Machine-learning estimates, not calculations

Calculations on a film of IrGe(001) (Pnma) on ZrTe(11-20) (P-6m2) with surrogate r2SCAN+rVV10 yield an ideal work of separation (W_sep) of 2.2 J m⁻². With surrogate r2SCAN+rVV10, we obtain for a film of CoGe(100) (C2/m) on K2PtS2(011) (Immm) (remark: this method failed a lab check: work of separation) an ideal work of separation (W_sep) of 0.6 J m⁻². With surrogate r2SCAN+rVV10, we obtain for the Zr(0001)/SrO-terminated SrTiO3(001) (cubic perovskite structure) interface (remark: this method failed a lab check: a work of adhesion's change between two substrates) a separation work of 1.7 J m⁻². Calculations on a film of TiRu(110) (Pm-3m) on Ag2BaS2(0001) (P-3m1) with surrogate r2SCAN+rVV10 (remark: this method failed a lab check: work of separation) yield an ideal work of separation (W_sep) of 1.7 J m⁻².